Surrogate-model predictions

ML-estimated r2SCAN+rVV10 predicts that S-terminated Ti$_2$SC(0001) (211 MAX structure) with a Pt(001) overlayer (remark: this method has passed no lab check, and failed one on pairs that react) has an interface separation energy of 2.31 J/m².
ML-estimated r2SCAN+rVV10 predicts that Cmcm Zr3AlN(001) on Pm-3n V3Sn(111) has a work of separation per unit area of 3.98 J/m².
ML-estimated r2SCAN+rVV10 gives ZrSi$_2$(001) (C49 structure) with an Al(001) overlayer (remark: this method has passed no lab check, and failed one on pairs that react) an interface separation energy of 2.29 J/m².
ML-estimated r2SCAN+rVV10 gives Fm-3m ScAs(100) on Pnnm CrB4(101) a work of separation per unit area of 2.14 J/m².
ML-estimated r2SCAN+rVV10 gives P-3m1 Ag2F(01-11) on P42/ncm AuBr(001) (remark: this method failed a lab check: work of separation) a work of separation per unit area of 0.38 J/m².
ML-estimated r2SCAN+rVV10 predicts that the cubic Co$_2$MnSi(110)/cubic Co$_3$O$_4$(111) interface (remark: this method failed a lab check: work of separation) has a work of separation per unit area of 2.18 J/m².
ML-estimated r2SCAN+rVV10 gives the orthorhombic PtSi(011)/hexagonal Tm(10$\bar{1}$0) interface a work of separation per unit area of 4.04 J/m².
ML-estimated r2SCAN+rVV10 gives MgO(110) (rock salt structure) with a Cu$_3$Au(111) overlayer (remark: this method failed a lab check: a work of adhesion's change between two substrates) an interface separation energy of 1.55 J/m².